Surrogate-model predictions for known or invented materials

Calculations on the (11-22) hexagonal ScFe6Ge6 surface (P6/mmm) with ML-r²SCAN yield an electron work function of 4.4 eV.
Calculations on the HgxCd1−xS (x = 0.375)/ZnS0.25Se0.0625Te0.6875 heterojunction on a (001) MgSe0.875Te0.125 substrate with ML-HSE06 + SOC (remark: this method failed a lab check) yield a CBO (ZnS0.25Se0.0625Te0.6875 relative to Hg0.375Cd0.625S) of 1.3 eV.